ML-r²SCAN gives Co1 Fe6 Ni3 (C2/m, #12) a lead of parallel spins over the best other order of 80 meV per magnetic atom.

ML-r²SCAN predicts that Hf2 O6 Sn1 Sr1 (Amm2, #38) (temperature: 300 K) has a lattice thermal conductivity (c) of 4 W/(m K).